Surrogate-model predictions

* cubic Ta(111)/trigonal CaMg2N2(0001): surrogate r²SCAN+rVV10 (remark: this method failed a lab check: work of separation) work of separation 2.19 J/m²
* hexagonal Ta2AlC(0001)/monoclinic Te2O5(001): surrogate r²SCAN+rVV10 (remark: this method failed a lab check: work of separation) work of separation 3.52 J/m²
* P-3m1 HfTe2(0001) on I4/mmm Ba2HfS4(110): surrogate r²SCAN+rVV10 (remark: this method failed a lab check: work of separation) work of separation 0.22 J/m²
* cubic Ta3Al2C(110)/monoclinic Nb2Se3(10-1): surrogate r²SCAN+rVV10 work of separation 1.92 J/m²
* cubic ScPdSb(110)/orthorhombic La3TaO7(001): surrogate r²SCAN+rVV10 work of separation 1.45 J/m²
* hexagonal MnSb(10-10)/hexagonal NbSi2(10-10): surrogate r²SCAN+rVV10 work of separation 2.1 J/m²
* orthorhombic PtGe(101)/hexagonal PdTe(0001): surrogate r²SCAN+rVV10 work of separation 2.21 J/m²
* Cmce Ga(100) on Fm-3m ZrN(100): surrogate r²SCAN+rVV10 work of separation 1.63 J/m²
* hexagonal Ti5Si3(10-10)/cubic ThN(110): surrogate r²SCAN+rVV10 work of separation 3 J/m²
* Pm-3m TbZn(110) on I4/mcm Zr2Ni(110): surrogate r²SCAN+rVV10 work of separation 2.92 J/m²
* monoclinic Pt5Se4(001)/cubic RuAl(110): surrogate r²SCAN+rVV10 work of separation 2.26 J/m²
* trigonal BaMg2Bi2(10-11)/trigonal Tm2O2S(01-11): surrogate r²SCAN+rVV10 work of separation 0.73 J/m²
* cubic Ir2P(111)/hexagonal Ti(0001): surrogate r²SCAN+rVV10 work of separation 5.29 J/m²
* hexagonal TaB2(10-11)/tetragonal Mo3B2(201): surrogate r²SCAN+rVV10 work of separation 4.4 J/m²
* trigonal Sb2Te(0001)/hexagonal Zr(0001): surrogate r²SCAN+rVV10 work of separation 1.94 J/m²
* hexagonal TiB2(10-12)/rhombohedral CuGaO2(01-12): surrogate r²SCAN+rVV10 (remark: this method failed a lab check: work of separation) work of separation 2.99 J/m²